Output of a DFT surrogate for materials that may not exist:

Cu1 Sc5 Zn4(2-1-16) surface (R3); ML-r²SCAN; work function: 3.57 eV